Estimated by a model fitted to DFT

crystal; functional; ideal work of separation [J/m^2]
γ′-Cu3Al(001) covered by CaCu5-type ThIr5(10-10); estimated r2SCAN+rVV10; 4.28